Compound  Symmetry  Case  Theory  Remark  Formation energy with Fermi level at valence band top (charge 0) [eV]
MgP2O6  C2/c  Al on Mg's site, in the growth that favours it most  ML-r²SCAN with HSE06 band edges  further charges may be stable  3.0